Estimates, from a fitted model

ML-estimated energy of formation [eV per atom]
Na2H2SO5 is -1.72
InCu4 is -0.03
Mg2OF2 is -3.58
Mn6AgClO24 is -0.87
Na2RhO4 is -1.22
Ti13Os4 is -0.39
KEu2Br5 is -2.30
Ru6F4O2 is -0.80